ML estimates.

We ran ML-r²SCAN with HSE06 band edges on In(Zn) in CdZn2S3 (space group Fdd2, No. 43) (growth conditions giving the lowest defect formation energy) (remark: further charges may be stable) and found that its defect formation enthalpy with the Fermi energy at midgap is -0.25 eV. When V(S) in MgInSeS (space group Pmn21, No. 31) is calculated with ML-HSE06 (remark: further charges may be stable), the (0/-) thermodynamic transition level above the valence band edge is 1.50 eV. We ran ML-r2SCAN on the (221) surface of V3Cu (space group Pm-3n) and found that its surface formation energy is 2.60 J/m^2. When NiZn2InS4 (space group I-42m) (at 300 K) is calculated with ML-r2SCAN, the isotopically pure lattice thermal conductivity is 11.5 W/mK.